Estimates for ideal, clean interfaces

orthorhombic BiVO4(010) covered by orthorhombic Si2N2O(100) / estimated r2SCAN+rVV10 / work per unit area to separate the interface into two free surfaces 2.77 J m-2